Surrogate-model predictions for materials that may not exist.

[an ML model of a dielectric-dependent hybrid + spin-orbit coupling] β-(InₓGa₁₋ₓ)₂O₃ (x = 0.25)/β-(AlₓGa₁₋ₓ)₂O₃ (x = 0.625) heterojunction, pseudomorphic on β-Al₁.₂₅In₀.₂₅Ga₀.₅O₃(2̄01) (remark: this method failed a lab check): Ev(β-In₀.₅Ga₁.₅O₃) - Ev(β-Al₁.₂₅Ga₀.₇₅O₃) = 0.65 eV